Estimates for ideal, clean interfaces

We ran ML-r2SCAN+rVV10 on a tetragonal TiAlN<sub>2</sub> (001) [rock salt (100)]/rhombohedral Sb (0001) stack and found that its work of separation (WoS) is 0.9 J m⁻². We ran ML-r2SCAN+rVV10 on a L12 Ni<sub>3</sub>Si (111)/hexagonal V<sub>2</sub>AlC (0001) stack and found that its work of separation (WoS) is 5.5 J m⁻². We ran ML-r2SCAN+rVV10 on TiAl (101) deposited on Si<sub>2</sub>N<sub>2</sub>O (010) (remark: this method failed its lab check) and found that its interfacial cleavage energy is 2.6 J m⁻². When a fcc Pb (111)/rhombohedral LiRhO<sub>2</sub> (10-14) stack is calculated with ML-r2SCAN+rVV10 (remark: this method failed a lab check: work of separation), the work of separation (WoS) is 1.4 J m⁻².